Properties predicted by machine learning for known or invented materials (not simulated directly):

With ML-DFT (r2SCAN), we obtain for SrMg9Pd3 in C2/m a density of electronic states at εF of 0.456 per eV per atom.
With ML-DFT (r2SCAN), we obtain for Mn6PdIn5 in Cmmm a density of electronic states at εF of 0.450 per eV per atom.
With ML-DFT (r2SCAN), we obtain for MgMn2Al10 in Cmcm a density of electronic states at εF of 0.359 per eV per atom.
Calculations on MnCuBe4 in F-43m with ML-DFT (r2SCAN) yield a density of electronic states at εF of 0.242 per eV per atom.
With ML-DFT (r2SCAN), we obtain for ScFe2Ru2 in I4/mmm a density of electronic states at εF of 0.552 per eV per atom.
With ML-DFT (r2SCAN), we obtain for Ca5Bi in Cmmm a density of electronic states at εF of 0.618 per eV per atom.
Calculations on Zr2BaRh4Al3 in Cmmm with ML-DFT (r2SCAN) yield a density of electronic states at εF of 0.505 per eV per atom.
Calculations on Zr6PCo5 in Immm with ML-DFT (r2SCAN) yield a density of electronic states at εF of 0.479 per eV per atom.
Calculations on Cu3Au12In in P4/mmm with ML-DFT (r2SCAN) yield a density of electronic states at εF of 0.298 per eV per atom.
With ML-DFT (r2SCAN), we obtain for IrPd2Al3 in P4/mmm a density of electronic states at εF of 0.271 per eV per atom.
Calculations on ordered K0.5Rb3.5V7Pt in P-3m1 with ML-DFT (r2SCAN) yield a density of electronic states at εF of 0.611 per eV per atom.
Calculations on Sc2Zn5In in Amm2 with ML-DFT (r2SCAN) yield a density of electronic states at εF of 0.439 per eV per atom.
With ML-DFT (r2SCAN), we obtain for Nb3In5Pd27Au in C2 a density of electronic states at εF of 0.313 per eV per atom.
Calculations on Zr4Si3Sb5 in P-4m2 with ML-DFT (r2SCAN) yield a density of electronic states at εF of 0.278 per eV per atom.
With ML-DFT (r2SCAN), we obtain for SrCa2In2Ge2 in Immm a density of electronic states at εF of 0.243 per eV per atom.
With ML-DFT (r2SCAN), we obtain for Ti2Ir3Ru3 in Pmmm a density of electronic states at εF of 1.06 per eV per atom.
Calculations on MgFeAsC6 in Imm2 with ML-DFT (r2SCAN) yield a density of electronic states at εF of 0.072 per eV per atom.
Calculations on GaZr2Te4 in Cm with ML-r2SCAN+rVV10 yield a density of electronic states at εF of 0.388 per eV per atom.
Calculations on Sr2Sb4Pd3Ga in P-4m2 with ML-DFT (r2SCAN) yield a density of electronic states at εF of 0.344 per eV per atom.
With ML-DFT (r2SCAN), we obtain for Cu2Pt2Rh in C2/c a density of electronic states at εF of 0.84 per eV per atom.
With ML-DFT (r2SCAN), we obtain for La6Al4Sn2Pd3 in P4/nmm a density of electronic states at εF of 0.507 per eV per atom.
With ML-r2SCAN+rVV10, we obtain for Sn4MgS5 in C2/m a density of electronic states at εF of 0.0097 per eV per atom.
With ML-DFT (r2SCAN), we obtain for Mg2FeIr2 in P4/nmm a density of electronic states at εF of 0.321 per eV per atom.
Calculations on CuInGa2 in Cmcm with ML-DFT (r2SCAN) yield a density of electronic states at εF of 0.330 per eV per atom.